Surrogate-model predictions

At the ML-estimated HSE06 level, the Re_Zr-Sb_Zr complex in HfZrO4 (Pc) (an ordered alloy) (remark: shallow levels aren't counted) shows a transition level above valence band (-1/-2) of 4.66 eV.